All values below are estimates from a machine-learned model of what the named method would give, not calculations or measurements. Some random noise has been added.

System: an extra Co atom between lattice sites where La meets Si(100) (remark: an idealized interface); functional: ML-predicted DFT-r2SCAN; segregation energy (minimum dopant energy over interface sites minus its energy within the semiconductor): about -1.86 eV.
ML-predicted DFT-r2SCAN predicts the segregation energy for an extra Mn atom between lattice sites at the interface of TiB2 on Si(111) (remark: an idealized interface) to be -2.2 eV.
In this work, the interfacial dopant segregation energy for one vanadium atom in an interstitial position at an interface site in the YIn3/Ge(111) stack (remark: an idealized interface) at the ML-predicted DFT-r2SCAN level is -1.8 eV.
For a system consisting of AuSn on Si(100) with substitutional Ge at the interface (remark: an idealized interface), the ML-predicted DFT-r2SCAN segregation energy is -0.3 eV.
Result for the P-on-Ge substitution at the interface that Ge(110) forms with TiSi (remark: an idealized interface), ML-predicted DFT-r2SCAN level, segregation energy: about -2.25 eV.
The bulk-to-interface segregation energy obtained with ML-predicted DFT-r2SCAN for a single S interstitial sitting between the Zn (hcp) film and the Si(111) surface (remark: an idealized interface) is -2.0 eV.
Method: ML-predicted DFT-r2SCAN; property: interface segregation energy (lowest-energy interface site minus semiconductor bulk site); structure: an extra Au atom between lattice sites at the Er2Pt/Si(100) interface (remark: an idealized interface); value: -3.2 eV.
Estimated dopant segregation energy (best interface site relative to the semiconductor interior, negative if the interface is preferred) for an interface between TiCu and Si(100) containing a substitutional Zn atom (remark: an idealized interface) (ML-predicted DFT-r2SCAN): -2.0 eV.
For the Pt interstitial at the interface of CoSi2 on Ge(100) (remark: an idealized interface), the ML-predicted DFT-r2SCAN segregation energy (dopant energy at the best interface site minus that inside the semiconductor) is -2.14 eV.
For an interface between ZrGe and Ge(100) containing an extra O atom between lattice sites (remark: an idealized interface), we find the ML-predicted DFT-r2SCAN interfacial segregation energy (energy at the preferred interface site, taking the semiconductor interior as zero) to be -2.7 eV.
Based on ML-predicted DFT-r2SCAN, the minimum segregation energy (interface minus semiconductor interior, at the most favourable site) for Sb occupying one Ge site at the boundary between Ge(111) and a film of Yb3Ge5 (AlB2 type with ordered vacancies) (remark: an idealized interface) is estimated at about -0.88 eV.
For a system consisting of an interstitial Zr atom in the interfacial region of Nb3Rh/Si(100) (remark: an idealized interface), the ML-predicted DFT-r2SCAN segregation energy (minimum dopant energy over interface sites minus its energy within the semiconductor) is -2.2 eV.
